Estimated by a model fitted to DFT

We ran ML-predicted r2SCAN+rVV10 on R-3 MgTiO3(01-12) on R-3c Fe2O3(01-12) and found that its work of interfacial separation is 3 J m⁻².
When a film of Co2B(211) on CuMnAs(001) is calculated with ML-predicted r2SCAN+rVV10, the work of interfacial separation is 3.6 J m⁻².
We ran ML-predicted r2SCAN+rVV10 on a film of ScNi2(111) on TiRe(111) and found that its work of interfacial separation is 4.5 J m⁻².
We ran ML-predicted r2SCAN+rVV10 on a film of SrSn(111) on WSi2(110) and found that its work of interfacial separation is 1.8 J m⁻².
We ran ML-predicted r2SCAN+rVV10 on a film of Sb(0001) on Ti3B4(001) and found that its work of interfacial separation is 1.6 J m⁻².
We ran ML-predicted r2SCAN+rVV10 on a film of MgPd(110) on Mo2GaC(10-10) and found that its work of interfacial separation is 1.9 J m⁻².
We ran ML-predicted r2SCAN+rVV10 on a film of Cu(111) on PdTe(0001) and found that its work of interfacial separation is 2.3 J m⁻².
When Pbcn FeAl3Si2(100) on P4/nmm TaMoN(001) is calculated with ML-predicted r2SCAN+rVV10, the work of interfacial separation is 1.5 J m⁻².